{"formula": "MgIn5Rh2", "sg": "I4/mmm", "xc": "ML-r2SCAN meta-GGA", "LSPR quality factor −ε′/ε″ (λ = 633 nm)": 0.3}
{"formula": "C15b CaMgNi4", "xc": "ML-r2SCAN meta-GGA", "LSPR quality factor −ε′/ε″ (λ = 633 nm)": 0.6}
{"formula": "CaCoNi2", "sg": "I4/mmm", "xc": "ML-r2SCAN meta-GGA", "LSPR quality factor −ε′/ε″ (λ = 633 nm)": 0.3}
{"formula": "Al5Cu3", "sg": "Immm", "xc": "ML-r2SCAN meta-GGA", "LSPR quality factor −ε′/ε″ (λ = 633 nm)": 0.4}
{"formula": "MgIr6Ge4", "sg": "P6/mmm", "xc": "ML-r2SCAN meta-GGA", "LSPR quality factor −ε′/ε″ (λ = 633 nm)": 0.0}
{"formula": "Ca8TiZn2Sn2", "sg": "C2/m", "xc": "ML-r2SCAN meta-GGA", "LSPR quality factor −ε′/ε″ (λ = 633 nm)": 0.2}
{"formula": "Sc6CoZn3", "sg": "P21/m", "xc": "ML-r2SCAN meta-GGA", "LSPR quality factor −ε′/ε″ (λ = 633 nm)": 0.0}
{"formula": "La2AgIn6", "sg": "P-3m1", "xc": "ML-r2SCAN meta-GGA", "LSPR quality factor −ε′/ε″ (λ = 633 nm)": 0.3}
{"formula": "Ga5Fe8Co12Cu5", "sg": "Pmm2", "xc": "ML-r2SCAN meta-GGA", "LSPR quality factor −ε′/ε″ (λ = 633 nm)": 0.2}
{"formula": "La4S7", "sg": "I-42m", "xc": "ML-r2SCAN meta-GGA", "LSPR quality factor −ε′/ε″ (λ = 633 nm)": 0.0}
{"formula": "BaSrPdSi3", "sg": "Fmmm", "xc": "ML-r2SCAN meta-GGA", "LSPR quality factor −ε′/ε″ (λ = 633 nm)": 0.0}
{"formula": "Sc3Hf2Co2", "sg": "C2/m", "xc": "ML-r2SCAN meta-GGA", "LSPR quality factor −ε′/ε″ (λ = 633 nm)": 0.0}
{"formula": "LaTaZn2Ni5Ir5Pd2", "sg": "I4/mmm", "xc": "ML-r2SCAN meta-GGA", "LSPR quality factor −ε′/ε″ (λ = 633 nm)": 0.1}
{"formula": "AgSn2SbTe4", "sg": "P2/m", "xc": "ML-r2SCAN+rVV10", "LSPR quality factor −ε′/ε″ (λ = 633 nm)": 0.5}
{"formula": "La3O2N", "sg": "Fddd", "xc": "ML-r2SCAN meta-GGA", "LSPR quality factor −ε′/ε″ (λ = 633 nm)": 3.7}
{"formula": "Mg3Be2", "sg": "Cmmm", "xc": "ML-r2SCAN meta-GGA", "LSPR quality factor −ε′/ε″ (λ = 633 nm)": 1.6}
{"formula": "MgZr2Au2", "sg": "P4/mbm", "xc": "ML-r2SCAN meta-GGA", "LSPR quality factor −ε′/ε″ (λ = 633 nm)": 0.2}
{"formula": "CaLaIn3Ga9Pd4", "sg": "Cm", "xc": "ML-r2SCAN meta-GGA", "LSPR quality factor −ε′/ε″ (λ = 633 nm)": 0.4}
{"formula": "SrMgIn2RhAu2", "sg": "P4/m", "xc": "ML-r2SCAN+rVV10", "LSPR quality factor −ε′/ε″ (λ = 633 nm)": 0.4}
{"formula": "Ca6Ni5Pd5", "sg": "Fmmm", "xc": "ML-r2SCAN meta-GGA", "LSPR quality factor −ε′/ε″ (λ = 633 nm)": 0.3}
{"formula": "SrRh4Zn6", "sg": "P-6m2", "xc": "ML-r2SCAN meta-GGA", "LSPR quality factor −ε′/ε″ (λ = 633 nm)": 0.4}
{"formula": "Ba9La3Mn4Zn2", "sg": "C2", "xc": "ML-r2SCAN meta-GGA", "LSPR quality factor −ε′/ε″ (λ = 633 nm)": 0.3}
{"formula": "BaNiB3", "sg": "Cmcm", "xc": "ML-r2SCAN meta-GGA", "LSPR quality factor −ε′/ε″ (λ = 633 nm)": 0.1}
{"formula": "RuGa5", "sg": "Pmmn", "xc": "ML-r2SCAN meta-GGA", "LSPR quality factor −ε′/ε″ (λ = 633 nm)": 0.0}